Source of all values: a machine-learned model estimating the named method's output, not calculations or measurements. Some random noise has been added.

Applied to a dopant-vacancy complex of composition Mg3GaV in Si, estimated HSE06 gives the total complex binding energy (summed formation energies of the neutral constituents minus that of the neutral cluster) as 6.2 eV.
The estimated r2SCAN functional places the segregation energy (energy change on moving the dopant from inside the semiconductor to its most stable interface site) for a single Pt interstitial at the interface of amorphous Al2Mg2O5 on Si(001) (remark: an idealized interface; a learned potential made the glass) at about -1.1 eV.
Within the estimated r2SCAN approximation, the dopant segregation energy (positive if the dopant prefers the semiconductor interior to every interface site) for Bi on a host lattice site at the interface of Y2C on Si(001) (remark: an idealized interface) takes the value -1.3 eV.
In the estimated HSE06 description of a single Co interstitial and Cl at an interstitial site in adjacent positions in the GaSb lattice, the neutral-state binding energy is 0.9 eV.
In the estimated HSE06 description of a single S interstitial trapped by a dopant-vacancy complex of composition Bi4V in germanium, the interstitial detachment energy (cost of moving the added interstitial far from the cluster, all species neutral) is 0.4 eV.
In this work, the impurity-modified work of separation for a layer of Nb(110) on a substrate of polar orthorhombic hafnia-type HfO2(210) with C at 7.9 atoms per nm² sandwiched between them (remark: not checked against measurements) at the estimated r2SCAN level is 1.0 J/m².
The segregation energy (energy change on moving the dopant from inside the semiconductor to its most stable interface site) obtained with estimated r2SCAN for an extra F atom between lattice sites at the boundary between Si(001) and a film of Lu5Si3 (remark: an idealized interface) is -1.7 eV.
With the estimated HSE06 functional, the neutral complex binding energy for an extra O atom between lattice sites directly beside substitutional Si on the O site in rutile GeO2 works out to 5.86 eV.
The estimated r2SCAN number for the relaxed interfacial work of separation of the Os(0001)/B-ended aluminium diboride-type ScB2(0001) stack with 3.3 S atoms per square nanometre between the layers (remark: not checked against measurements) is about 1.5 J/m².
